Surrogate-model predictions

* Pnma CoB(110) on P4/mmm TiAl(110): ML-r2SCAN+rVV10 interfacial work of separation 4.51 J/m^2
* hexagonal Nb<sub>2</sub>GaC(0001)/tetragonal SmSF(001): ML-r2SCAN+rVV10 (remark: this method failed a lab check: work of separation) interfacial work of separation 2.68 J/m^2
* tetragonal TiAl(001)/rhombohedral Pd<sub>20</sub>Te<sub>7</sub>(11-20): ML-r2SCAN+rVV10 interfacial work of separation 3.98 J/m^2
* Pbcn W2C(010) on I-42d CuGaS2(103): ML-r2SCAN+rVV10 (remark: this method failed a lab check: work of separation) interfacial work of separation 2.65 J/m^2